Compound  Symmetry  Functional  Remark  Result
MgInGaSe4  I-4  ML-DFT-HSE06  -  electronic permittivity 5.72
Ca2TaVO6  P21/m, No. 11  ML-r2SCAN+U and PBEsol+U  -  static dielectric constant 30.1
crystalline IrRu/a-Al2O3, interfacial oxygen 7 nm⁻²  -  ML-DFT-r2SCAN  a learned potential made the glass  unrelaxed work of separation 1.27 J/m²
6H-Ba4Ta2O9  P63/m, No. 176  ML-DFT-r2SCAN  -  hole mass 7.2 m_e
PbSn3O8  P-3m1  ML-r2SCAN+rVV10  -  formation energy -1.54 eV/atom
Li3TeO3Br  R3m, No. 160  ML-r2SCAN+rVV10  -  electron effective mass 1.12 m_e
VPdAl2  P4/mmm, No. 123  ML-DFT-r2SCAN  -  formation energy -0.60 eV/atom
CoSn2/c-BN(001) interface  -  ML-DFT-r2SCAN  -  interface energy 4.63 J/m²
MoNi3/diamond(110) interface  -  ML-r2SCAN with HSE06 band edges  this method failed a lab check  electron barrier 4.35 eV
Cu6Hf2Hg  Immm, No. 71  ML-DFT-r2SCAN  -  shear modulus 52 GPa
amorphous Si0.65Y0.35O1.515N0.207  -  ML-DFT-r2SCAN  a learned potential made the glass  predicted gap with tail states 3.99 eV
GeTaF7  P21/m  ML-r2SCAN+rVV10  -  electron effective mass 7.5 m_e